Surrogate-model predictions

## orthorhombic PtSi(101) deposited on cubic Mg₂Sn(111)
surrogate r2SCAN+rVV10 results
remark: this method failed a lab check: work of separation
separation work: 1.74 J m-2

## tetragonal TaTe₄(110) deposited on tetragonal TiSb₂(101)
surrogate r2SCAN+rVV10 results
separation work: 0.92 J m-2

## orthorhombic CoGe₂(201) deposited on D022 NbGa₃(001)
surrogate r2SCAN+rVV10 results
separation work: 2.61 J m-2

## orthorhombic Co₂Si(101) deposited on orthorhombic NbB(010)
surrogate r2SCAN+rVV10 results
separation work: 5.25 J m-2

## Fd-3m Ge(100) on C2/m PaOBr3(10-1)
surrogate r2SCAN+rVV10 results
separation work: 0.29 J m-2

## cubic Rb₂Se(110) deposited on perovskite YScO₃(001)
surrogate r2SCAN+rVV10 results
separation work: 0.88 J m-2

## P-31c Ti6O(0001) on P-3c1 Mg4Ta2O9(0001)
surrogate r2SCAN+rVV10 results
remark: this method failed a lab check: work of separation
separation work: 2.4 J m-2

## monoclinic NbTe₂(101̄) deposited on cubic YB₁₂(110)
surrogate r2SCAN+rVV10 results
separation work: 1.21 J m-2

## cubic RuAl(110) deposited on orthorhombic SrSnO₃(001)
surrogate r2SCAN+rVV10 results
remark: this method failed a lab check: work of separation
separation work: 2.35 J m-2

## Pbcn MgTe2O5(001) on F-43m BeSe(110)
surrogate r2SCAN+rVV10 results
separation work: 0.49 J m-2

## hexagonal NbAu₂(101̄1) deposited on orthorhombic Ag₂SiO₃(010)
surrogate r2SCAN+rVV10 results
remark: this method failed a lab check: work of separation
separation work: 2.58 J m-2

## tetragonal CoPt(001) deposited on cubic Co₂MnSi(110)
surrogate r2SCAN+rVV10 results
separation work: 4.48 J m-2

## tetragonal Cu₂CdSiTe₄(001) deposited on tetragonal SrHBr(001)
surrogate r2SCAN+rVV10 results
separation work: 0.31 J m-2

## tetragonal Hf₃Ge(100) deposited on hexagonal Re(101̄1)
surrogate r2SCAN+rVV10 results
separation work: 4.7 J m-2

## hexagonal Ti₂AlC(0001) deposited on tetragonal MoO₂(101)
surrogate r2SCAN+rVV10 results
separation work: 4.24 J m-2

## C2/c Pd5B2(100) on Fm-3m DyH2(110)
surrogate r2SCAN+rVV10 results
separation work: 2.93 J m-2

## rhombohedral LiRhO₂(101̄4) deposited on orthorhombic SrN₆(001)
surrogate r2SCAN+rVV10 results
separation work: 1.04 J m-2

## orthorhombic LaRh(010) deposited on cubic CeO₂(110)
surrogate r2SCAN+rVV10 results
remark: this method failed a lab check: work of separation
separation work: 1.96 J m-2

## monoclinic HfSe₃(001) deposited on palmierite-type Sr₃V₂O₈(011̄2)
surrogate r2SCAN+rVV10 results
separation work: 0.31 J m-2

## fluorite-type DyH₂(110) deposited on cubic FeNi₃(110)
surrogate r2SCAN+rVV10 results
separation work: 3.06 J m-2

## R-3m PtCoO2(01-12) on F-43m AlP(110)
surrogate r2SCAN+rVV10 results
remark: this method failed a lab check: work of separation
separation work: 1.47 J m-2

## fcc Au(100) deposited on 1T-PtTe₂(0001)
surrogate r2SCAN+rVV10 results
separation work: 1.2 J m-2

## hexagonal Mg(101̄0) deposited on trigonal Rb₂PtC₂(101̄0)
surrogate r2SCAN+rVV10 results
remark: this method failed a lab check: work of separation
separation work: 0.45 J m-2

## Pnma ZrPtGe(100) on P6/mmm TiB2(10-11)
surrogate r2SCAN+rVV10 results
separation work: 3.19 J m-2